Compound; Space group; Case; Method; Remark; (1+/0) donor level above the valence band [eV]
MgBeSe₂; I4̄2d; Beᵢ; ML-HSE06; further charges may be stable; 2.9
ZnSc₂Se₄; Fd3̄m; Sc_Zn; ML-r2SCAN with HSE06 band edges; further charges may be stable; 1.1
Ca₁₂HgO₁₃; I4/m; N_O; ML-DD-RSH-CAM; further charges may be stable; 1.9
Ba3AlF9; Pnma; Cl on F's site; ML-HSE06; further charges may be stable; 1.6